# Machine-learning estimates for materials that may not exist (not first-principles results)

Formula, Space group, Theory, ε2 at 0.5 eV excluding the intraband (Drude) term
Zn2RhGe, P63/mmc, ML-DFT-r2SCAN, 14
VCo4Sb3, "P4/mmm, no. 123", ML-DFT-r2SCAN, 36
Mg8Al3Ga2Sn3, "P2/c, no. 13", ML-DFT-r2SCAN, 117
CaIrPd2Ga4, "R-3m, no. 166", ML-DFT-r2SCAN, 40
Sr3Ni8As6, "Fmmm, no. 69", ML-r²SCAN+rVV10, 65
In6Bi18PdPt3Au4, F-43m, ML-DFT-r2SCAN, 87
CaNi3Si2, "P6/mmm, no. 191", ML-DFT-r2SCAN, 47
SrTe4S6, P4/mmm, ML-DFT-r2SCAN, 37
ZrTe7Ga5, "Imm2, no. 44", ML-DFT-r2SCAN, 5
Sr2Ta7Ga3, "P2/m, no. 10", ML-DFT-r2SCAN, 66
Mg4Pt3Ir, "Cm, no. 8", ML-DFT-r2SCAN, 54
YRh3Ti2, "P6/mmm, no. 191", ML-DFT-r2SCAN, 49
Be6AlGa6, "I4/mmm, no. 139", ML-DFT-r2SCAN, 158
Ca5Mg15Ga16Bi4, "P3m1, no. 156", ML-DFT-r2SCAN, 48
BaCa3Au2, C2/m, ML-DFT-r2SCAN, 71
Sc3In2GaRu, "Pmmm, no. 47", ML-DFT-r2SCAN, 45
Sr4Cu3Mg, "Pmm2, no. 25", ML-DFT-r2SCAN, 68
HfNb2Zn, "P4/mmm, no. 123", ML-DFT-r2SCAN, 76
Y3Rh2SiSn3, P-62m, ML-DFT-r2SCAN, 32
Ca2Ag5Al5, "Amm2, no. 38", ML-DFT-r2SCAN, 59
La2Ni2Te, "P-6m2, no. 187", ML-r²SCAN+rVV10, 24
TiNbSc4, "F-43m, no. 216", ML-DFT-r2SCAN, 60
Ba2Rh2Ga, "Immm, no. 71", ML-DFT-r2SCAN, 30
HfFeSb2, "P-3m1, no. 164", ML-DFT-r2SCAN, 47